orthorhombic BaTiO3(010) deposited on tetragonal Ba2SnO4(001) was studied in ML-r2SCAN+rVV10 with HSE06 band edges, where its valence band offset Ev(BaTiO3) − Ev(Ba2SnO4) equals -1.2 eV.
rhombohedral Sr3P2O8(01-12) deposited on cubic PbTe(100) was studied in ML-r2SCAN+rVV10 with HSE06 band edges, where its valence band offset Ev(Sr3P2O8) − Ev(PbTe) equals -3.2 eV.
monoclinic Cs2PaF7(001) deposited on cubic PbTiO3(100) was studied in ML-r2SCAN+rVV10 with HSE06 band edges, where its valence band offset Ev(Cs2PaF7) − Ev(PbTiO3) equals -3.4 eV.
Within ML-r2SCAN+rVV10 with HSE06 band edges, P-4m2 InGaSb2(100) [zincblende (110)] on R-3m Ca2AsI(0001) is found to have a valence band offset Ev(InGaSb2) − Ev(Ca2AsI) of 0.8 eV.
Within ML-r2SCAN+rVV10 with HSE06 band edges, I4/mmm La2O2Te(103) on Pn-3m SiC2N4(100) is found to have a valence band offset Ev(La2O2Te) − Ev(SiC2N4) of 2.0 eV.
tetragonal Cu2CdSnS4(001) deposited on cubic InP(110) was studied in ML-r2SCAN+rVV10 with HSE06 band edges, where its valence band offset Ev(Cu2CdSnS4) − Ev(InP) equals 0.1 eV.
cubic Cu3VS4(110) deposited on orthorhombic BaPdS2(110) was studied in ML-r2SCAN+rVV10 with HSE06 band edges, where its valence band offset Ev(Cu3VS4) − Ev(BaPdS2) equals -0.1 eV.
Within ML-r2SCAN+rVV10 with HSE06 band edges, antifluorite K2Te(110) deposited on tetragonal Cu2ZnGeSe4(001) is found to have a valence band offset Ev(K2Te) − Ev(Cu2ZnGeSe4) of -0.7 eV.
Within ML-r2SCAN+rVV10 with HSE06 band edges, trigonal Er2O2Se(0001) deposited on chalcopyrite AgAlTe2(101) (remark: 4f levels left out) is found to have a valence band offset Ev(Er2O2Se) − Ev(AgAlTe2) of -0.4 eV.
Within ML-r2SCAN+rVV10 with HSE06 band edges, hexagonal InN(10-10) deposited on CaBiO3(011) [P2_1/c] is found to have a valence band offset Ev(InN) − Ev(CaBiO3) of -0.1 eV.
Within ML-r2SCAN+rVV10 with HSE06 band edges, orthorhombic La2TiO5(001) deposited on monoclinic ZnV2O6(001), fit 2 is found to have a valence band offset Ev(La2TiO5) − Ev(ZnV2O6) of 0.1 eV.
trigonal Pr2O2Se(01-11) deposited on tetragonal CuGaS2(101) was studied in ML-r2SCAN+rVV10 with HSE06 band edges (remark: 4f levels left out), where its valence band offset Ev(Pr2O2Se) − Ev(CuGaS2) equals -0.1 eV.
P-4m2 Ga2AsP(112) [zincblende (110)] on P42/mnm PdO2(101), fit 3 was studied in ML-r2SCAN+rVV10 with HSE06 band edges, where its valence band offset Ev(Ga2AsP) − Ev(PdO2) equals 0.9 eV.
cubic Ba2MgWO6(100) deposited on orthorhombic Cs2Se3(110) was studied in ML-r2SCAN+rVV10 with HSE06 band edges, where its valence band offset Ev(Ba2MgWO6) − Ev(Cs2Se3) equals -1.9 eV.
trigonal HfSe2(0001) deposited on tetragonal MnF2(100) was studied in ML-r2SCAN+rVV10 with HSE06 band edges, where its valence band offset Ev(HfSe2) − Ev(MnF2) equals 1.5 eV.
Within ML-r2SCAN+rVV10 with HSE06 band edges, I41/amd In2S3(001) on P42/mnm SnO2(100) is found to have a valence band offset Ev(In2S3) − Ev(SnO2) of 2.0 eV.